ML-HSE06 gives Cs3InF6 (P-1, triclinic) an estimated band gap of 7.21 eV.
ML-HSEsol predicts that Be3Ga8GeSn2B2As16 (P-4) has an estimated band gap of 1.22 eV.
ML-HSE06 gives W2F5 (C2/c, monoclinic) an estimated band gap of 2.34 eV.
ML-HSE06 gives Na4Li20Zn12Te3S21 (P1, triclinic) an estimated band gap of 3.49 eV.
ML-HSE06 predicts that ordered Be3PI2Br0.5Cl0.5 (P-1, triclinic) has an estimated band gap of 3.73 eV.
ML-HSE06 gives Cs4RuH6 (R-3c) an estimated band gap of 2.90 eV.
ML-HSE06 predicts that Y3BiSe6 (Cmc2_1, orthorhombic) has an estimated band gap of 1.79 eV.
ML-HSE06 predicts that Th(HSO4)2(SO4) (P-1, triclinic) has an estimated band gap of 7.21 eV.
ML-HSE06 predicts that LiGaSeSi4As2 (R3m, rhombohedral) has an estimated band gap of 0.98 eV.
ML-HSE06 predicts that Si7H6AuCl3B2 (Cc, monoclinic) has an estimated band gap of 2.67 eV.
ML-HSE06 predicts that BaSc3S6 (P-3m1, trigonal) has an estimated band gap of 0.00 eV.
ML-HSE06 gives RbScF4 (Pmma) an estimated band gap of 8.33 eV.
ML-GW (G₀W₀@r2SCAN) gives CaTi2O5 (Pmmn, orthorhombic) an estimated band gap of 5.51 eV.
ML-HSE06 gives phosphorus(V) sulfide (P2S5) (Pnma, orthorhombic) an estimated band gap of 3.22 eV.
ML-HSE06 gives Au4Mn3TaS8 (R32, rhombohedral) an estimated band gap of 0.42 eV.
ML-HSE06 predicts that NiGe15Te16 (R3m, rhombohedral) has an estimated band gap of 0.15 eV.